## Ti2H5N3O4S2 (P2_12_12_1)
ML-r²SCAN+rVV10 results
electron effective mass m*: 5.4 m₀

## ReB2 on AlGaN2(000-1)
ML-r²SCAN with HSE06 band edges results
remark: this method failed a lab check
n-type barrier height: 1.62 eV

## GaSeCl (Pnnm)
ML-r2SCAN meta-GGA results
E_f: -1.02 eV per atom

## Ca8Al15RuO32 (R-3m)
ML-HSE06 hybrid DFT results
predicted bandgap energy: 2.61 eV

## Ag3TeS3Cl (R3m)
ML-r²SCAN+rVV10 results
predicted bandgap energy: 1.53 eV

## Zn0.67Si0.15Zr0.14Sn0.04O1.33 glass
ML-r2SCAN meta-GGA results
remark: a learned potential made the glass
static relative permittivity: 13.1

## Ge5As2S8 (P1)
ML-HSE06 hybrid DFT results
predicted bandgap energy: 2.19 eV

## cubic Au (110)/hexagonal CaIn2P2 (10-10) interface
ML-r²SCAN+rVV10 with HSE06 band edges results
remark: this method failed a lab check
n-type barrier height: 1.47 eV

## CaPd15Bi4 (P4_2/mnm)
ML-r2SCAN meta-GGA results
free-carrier plasma frequency: 2.73 eV

## Ta2AlC on In2AsP(110)
ML-r2SCAN meta-GGA results
interfacial energy: 0.53 J m⁻²

## Sc3Nb2Mn3 (P63/mcm), (10-11) surface
an ML model of the study of adsorption in HSE06 (starting from r²SCAN's structures) results
E_ads(N) from HSE06: -2.87 eV

## HgThN (P4/nmm)
ML-r2SCAN meta-GGA results
modulus of rigidity: 23.3 GPa